These calculated values have been blurred a little, so none is exact

With approximate hybrid DFT (HSE06), we obtain for a hydrogen–carbon defect pair (H$_\text{i}$–C$_\text{O}$) in HfO$_2$ (hafnium(IV) oxide) (Pca2$_1$, no. 29) a binding energy (positive if they attract) (C_O(0) + H_i(+1) → C_O–H_i(+1)) of 1.68 eV.
Calculations on Na on Cd's site next to a vacancy of Cd in zinc-blende CdTe (F-43m) with approximate hybrid DFT (HSE06) yield a binding energy (positive if they attract) (between neutral defects) of 0.09 eV.
With approximate hybrid DFT (HSE06), we obtain for Mo on W's site next to interstitial H in 2H-WSe2 (P63/mmc) a transition level above valence band (+1/0) of 1 eV.
With approximate hybrid DFT (HSE06), we obtain for a silicon–magnesium defect pair (Si$_\text{Al}$–Mg$_\text{Al}$) in θ-aluminum(III) oxide a transition level above valence band (0/-2) of 6.08 eV.
With approximate hybrid DFT (HSE06), we obtain for a vacancy–zirconium defect pair (Va$_\text{Y}$–Zr$_\text{Y}$) in cubic yttrium sesquioxide (remark: the host may rearrange around Zr_Y–v_Y(+2); the host may rearrange around v_Y(+1)) a binding energy (positive if they attract) (Zr_Y(+1) + v_Y(+1) → Zr_Y–v_Y(+2)) of 0.16 eV.
Calculations on Li migration by the interstitial mechanism in C (Fd-3m) (diamond-cubic, charge +1) with approximate DFT (r2SCAN) yield a migration barrier (in all three dimensions) of 1.62 eV.
Calculations on a vacancy–tin defect pair (Va$_\text{O}$–Sn$_\text{Si}$) in α-quartz silicon(IV) oxide with approximate hybrid DFT (HSE06) (remark: Sn_Si–v_O(+2) may not be converged) yield a binding energy (positive if they attract) (Sn_Si(0) + v_O(+2) → Sn_Si–v_O(+2)) of 1.29 eV.
Calculations on a hydrogen–yttrium defect pair (H$_\text{i}$–Y$_\text{Hf}$) in ordered Hf$_{0.5}$Zr$_{0.5}$O$_2$ (Pc, no. 7) (an ordered alloy) with approximate hybrid DFT (HSE06) yield a transition level below conduction band (0/-2) of 1.21 eV.